Values estimated by a neural network.

KLaF4 (I4_1/a), La–K antisite pair, charge: 0
functional: ML-r2SCAN
antisite pair formation energy (nearby sites): 1.4 eV

Si0.78125Ge0.1875Sn0.03125/GaAs heterostructure, pseudomorphic on Si(001)
functional: ML-HSE06 with spin–orbit coupling
remark: this method failed a lab check
valence band offset E_v(Si0.78125Ge0.1875Sn0.03125) − E_v(GaAs): -0.2 eV

GaZr3F15 (R-3c)
functional: ML-r2SCAN
remark: without LO-TO splitting
highest phonon wavenumber at q = 0 (without LO–TO splitting): 660 cm^-1

AgBS4O14 (P2_1/c)
functional: ML-r2SCAN
shear modulus G: 11 GPa

BiScO3/BaSnO3 heterostructure, pseudomorphic on Ba0.5Pb0.5ZrO3(001)
functional: an ML model of a dielectric-dependent hybrid with spin–orbit coupling
remark: this method failed a lab check
valence band offset E_v(BiScO3) − E_v(BaSnO3): 1.1 eV

K2Am3AsO7 (P-1)
functional: ML-HSE06
high-frequency dielectric constant ε_∞: 4.0

P63/mmc WSe2(0001) on Fm-3m TiN(100)
functional: ML-r2SCAN+rVV10
remark: this method failed a lab check
separation work: 0.7 J/m2

CaTaSbO6 (Pna2_1), tantalum-on-antimony antisite
functional: ML-r2SCAN with HSE06 band edges
remark: further charges may be stable
(0/1−) charge transition level above the VBM: 4.8 eV